Compound & Space group & Method & Result \\
\hline
Cl$_{3}$Sb & Pnma, #62 & ML-DFT-r2SCAN & direction-averaged coefficient of linear thermal expansion (CLTE) at room temperature 35.9 ppm/°C \\
FePt$_{5}$Rh$_{2}$ & Fmmm, #69 & ML-DFT-r2SCAN & direction-averaged coefficient of linear thermal expansion (CLTE) at room temperature 9.4 ppm/°C \\
As$_{3}$CoNi$_{4}$SrZr$_{2}$ & Amm2, #38 & ML-r2SCAN, quasi-harmonic to first order & mean linear thermal expansion coefficient at room temperature from r2SCAN 11.7 ppm/°C \\
CdO$_{2}$Sr & Pccn, #56 & ML-r2SCAN, quasi-harmonic to first order & mean linear thermal expansion coefficient at room temperature from r2SCAN 12.4 ppm/°C \\
S$_{53}$W$_{26}$ & Pm, #6 & ML-r2SCAN+rVV10, quasi-harmonic to first order & mean linear thermal expansion coefficient at room temperature from r2SCAN 6.9 ppm/°C \\
ScCu3 & P63/mmc & ML-r2SCAN, quasi-harmonic to first order & mean linear thermal expansion coefficient at room temperature from r2SCAN 15.2 ppm/°C \\
As$_{3}$Ca$_{2}$InPt$_{7}$ & I$\bar{4}$m2, #119 & ML-r2SCAN, quasi-harmonic to first order & mean linear thermal expansion coefficient at room temperature from r2SCAN 11.5 ppm/°C \\
Mg3In2Si3As8 & P21212 & ML-r2SCAN, quasi-harmonic to first order & mean linear thermal expansion coefficient at room temperature from r2SCAN 5.3 ppm/°C \\